ML-r2SCAN predicts that In and Sc on each other's sites in In2Sc (No. 65) (charge: 0) has a ΔE for site exchange of a nearby atom pair of 1.65 eV. ML-r2SCAN+rVV10 gives As and Sb on each other's sites in As2Sb5Sr5 (No. 12) (charge: 0) a ΔE for site exchange of a nearby atom pair of -0.02 eV. ML-r2SCAN gives Al and Au on each other's sites in Al3Au (No. 194) (charge: 0) a ΔE for site exchange of a nearby atom pair of 1.03 eV. ML-r2SCAN gives Sb and Ta on each other's sites in Li4TaSb3O12 (R3) (charge: 0) a ΔE for site exchange of a nearby atom pair of -0.02 eV. ML-r2SCAN predicts that Cu and Ir on each other's sites in Cu3IrY4 (No. 5) (charge: 0) has a ΔE for site exchange of a nearby atom pair of 0.03 eV. ML-r2SCAN gives At and Gd on each other's sites in GdOAt (P4/nmm) (charge: 0) a ΔE for site exchange of a nearby atom pair of 8.54 eV. ML-r2SCAN gives F and S on each other's sites in PbFCl-type lanthanum fluorosulfide (charge: 0) a ΔE for site exchange of a nearby atom pair of 2.09 eV. ML-r2SCAN+rVV10 predicts that Sb and V on each other's sites in Mg3Nb12V9Sb8 (P21/m) (charge: 0) has a ΔE for site exchange of a nearby atom pair of 1.39 eV. ML-r2SCAN predicts that Y and Mg on each other's sites in MgMn2Y2 (No. 71) (charge: 0) has a ΔE for site exchange of a nearby atom pair of 0.76 eV. ML-r2SCAN predicts that Mn and Sn on each other's sites in manganese distannide (No. 140) (charge: 0) has a ΔE for site exchange of a nearby atom pair of 1.77 eV. ML-r2SCAN gives Ni and S on each other's sites in Ni16S7 (No. 217) (charge: 0) a ΔE for site exchange of a nearby atom pair of 2.68 eV. ML-r2SCAN gives Y and Co on each other's sites in YCoAl5 (P4/mmm) (charge: 0) a ΔE for site exchange of a nearby atom pair of 4.26 eV. ML-r2SCAN gives Al and Cu on each other's sites in Al3Cu2Mn4Ni (No. 39) (charge: 0) a ΔE for site exchange of a nearby atom pair of 0.08 eV. ML-r2SCAN+rVV10 gives Cd and Sn on each other's sites in cadmium tin phosphide (No. 122) (charge: 0) a ΔE for site exchange of a nearby atom pair of 0.96 eV. ML-r2SCAN predicts that Fe and Hf on each other's sites in Fe3Hf (No. 166) (charge: 0) has a ΔE for site exchange of a nearby atom pair of 1.97 eV. ML-r2SCAN predicts that H and Re on each other's sites in VReN4H4 (Pmma) (charge: 0) has a ΔE for site exchange of a nearby atom pair of 4.56 eV.